PbSrS2 (space group P4/nmm, No. 129), neutral sulfur vacancy (VS), S-rich limit by ML-r2SCAN meta-GGA → E_form 3.18 eV
MnIrZn2 (space group R-3m), neutral Mn vacancy, Mn-rich by ML-r2SCAN meta-GGA → E_form 0.91 eV
Ag14Po3Au7BrCl42 (space group Cm, No. 8), neutral chlorine vacancy (VCl), Cl-rich limit by ML-r2SCAN+rVV10 → E_form 1.03 eV
YSrSi4N7 (space group P6_3mc, No. 186), neutral silicon vacancy (VSi), Si-rich limit by ML-r2SCAN meta-GGA → E_form 8.35 eV